Estimates for ideal, clean interfaces

According to ML-r2SCAN+rVV10, tetragonal CuAu(001)/α-Co2Si(001) has a work of separation per unit area of 3.4 J/m².